Estimated by a model fitted to DFT

| Compound | Method | Remark | Ideal work of separation [J m⁻²] |
|---|---|---|---|
| Pm-3m FeNi3(100) on I4/mmm Sr2ZnN2(001) | ML-r2SCAN+rVV10 | this method failed a lab check: work of separation | 1 |
| Au (110) (Fm-3m) deposited on Ru5Si3 (100) (Pbam) | ML-r2SCAN+rVV10 | - | 3 |